crystal & symmetry & case & method & remark & result \\
\hline
CaAuSb & Pnma & - & ML-DFT (r2SCAN) & - & bulk modulus B_0 64 GPa \\
LiHgAsO₄ (11-1) & C2 & from the bulk band edges & ML-DFT (r2SCAN) & - & VBM depth below vacuum 7.3 eV \\
Mg5Zn & P4/mmm & - & ML-DFT (r2SCAN) & - & plasma frequency ω_p 7.9 eV \\
La2Se3 & Fddd & La migration by the interstitial mechanism, charge: 3, path: the easiest & ML-r2SCAN on a learned potential's paths & - & E_m 1.6 eV \\
CuF₂ (111) & Fm-3m & - & an ML model of the study of adsorption in HSE06+D4 (starting from r2SCAN's structures) & - & CO adsorption energy (HSE06+D4) -0.4 eV \\
Ta₃CrGaO₁₀ & Cm & - & ML-DFT (r2SCAN) & - & bulk modulus B_0 176 GPa \\
a-Co₆₅Ni₁₉Si₃Y₁₃ & - & - & ML-DFT (r2SCAN) & a learned potential made the glass; the modulus is about 15% above a fully relaxed glass's & elastic modulus 115 GPa \\
P-3m1 SrMg2Sb2(10-11) on Fm-3m CaO(100) & - & - & ML-r2SCAN+rVV10 with HSE06 band edges & - & valence band offset (film relative to the substrate) 2.8 eV \\